Surrogate-model predictions

When a ZnIn₂Se₄ (100) (I4̄)/Cu₃VSe₄ (100) (P4̄3m) stack is calculated with ML-predicted r²SCAN+rVV10, the ideal work of separation (W_sep) is 0.52 J m⁻².
We ran ML-predicted r²SCAN+rVV10 on a CuI (100) (F4̄3m)/Cu₂ZnGeTe₄ (001) (I4̄) stack and found that its ideal work of separation (W_sep) is 0.54 J m⁻².
When a TaS₂ (0001) (P6₃/mmc)/LaB₆ (111) (Pm3̄m) stack is calculated with ML-predicted r²SCAN+rVV10, the ideal work of separation (W_sep) is 1.07 J m⁻².
We ran ML-predicted r²SCAN+rVV10 on a TaO₂ (110) (P4₂/mnm)/RbSmS₂ (0001) (R3̄m) stack (remark: this method failed a lab check: work of separation) and found that its ideal work of separation (W_sep) is 0.31 J m⁻².